Surrogate-model predictions

compound & functional & remark & ideal work of separation [J/m^2] \\
\hline
V₂C(110) grown on WC(11-20) & estimated r2SCAN+rVV10 & - & 5.13 \\
Ta(100) grown on LiC(101) & estimated r2SCAN+rVV10 & this method failed a lab check: work of separation & 2.58 \\